Q: What does ML-r2SCAN give for the (100) facet of orthorhombic Sc₅O₄F₇ in Aem2, no. 39?
A: The surface formation energy is 0.69 J/m2.